Crystal  Theory  Remark  Electron barrier from the first layer into the second [eV]
interface of LaxBi1−xScO3 (x = 0.5) with LaScO3 grown on BiAl0.25Sc0.75O3(001)  an ML model of a dielectric-dependent hybrid+SOC  this method failed a lab check  1.58